Provenance: each value below was estimated by a machine-learned model emulating the named method, and none was calculated or measured. Some random noise has been added.

Our estimated r2SCAN estimate of the work of separation for a layer of Sr(111) on a substrate of anti-CdI2-type Ta2C(01-11) with Ti at an areal density of 5.0 nm^-2 sandwiched between them (remark: not checked against measurements) is 1.6 J/m².
With the estimated r2SCAN+rVV10 functional, the relaxed work of separation (cost per unit area of detaching the film, with the impurity on the more favourable face) for Os(0001) on B-ended NbB2(0001) (aluminium diboride structure) with 6.9e14 atoms/cm² of N where the two meet (remark: this method has passed no lab check, and failed one on pairs that react) works out to 2.3 J/m².
Density functional theory with estimated r2SCAN puts the relaxed adhesion energy (work per area to split the interface, minimized over which surface keeps the impurity) for the interface between CuAu(101) and Ru-ended caesium chloride-type RuSi(111) containing Zr at 0.62 monolayer coverage (remark: not checked against measurements) at 3.0 J/m².
System: the Na(110)-on-rock salt-type BaO(001) interface carrying 13.1 atoms of F per square nanometre (remark: this method failed a lab check: a work of adhesion's change between two substrates); functional: estimated r2SCAN+rVV10; relaxed interfacial work of separation: 0.6 J/m².
We report the estimated r2SCAN work of separation (relaxed, with the impurity staying on whichever surface gives the lower energy) for the Sb(0001)/CoSi2(111) (fluorite structure) junction incorporating 1.0e15 atoms/cm² of Si (remark: not checked against measurements) as 0.6 J/m2.
The estimated r2SCAN+rVV10 value of the separation energy per unit area (after relaxation, impurity kept on the side that minimizes the energy) for Ir(111) on Nb2O5(110) (B-type pentoxide structure) with an amount of B equivalent to 1/4 ML where the two meet (remark: this method failed a lab check: a work of adhesion's change between two substrates) is 1.9 J/m2.
Estimated r2SCAN | the Cu3Au(111)-on-Al-ended Ti2AlN(0001) (211 MAX structure) interface carrying B at 2.0 atoms per nm² (remark: not checked against measurements) | impurity-modified work of separation | about 2.5 J/m2
The estimated r2SCAN value of the interfacial work of separation (both surfaces relaxed, impurity retained by the one that binds it more strongly) for the W(110)-on-ZnO(10-10) (wurtzite structure) interface carrying a sheet density of 8.0e14 Al atoms per cm² (remark: not checked against measurements) is about 1.99 J/m².
Within the estimated r2SCAN approximation, the work of separation for V-ended aluminium diboride-type VB2(0001) coated with In(101), with C at an areal density of 4.3 nm^-2 at the boundary (remark: not checked against measurements) takes the value 1.9 J/m².
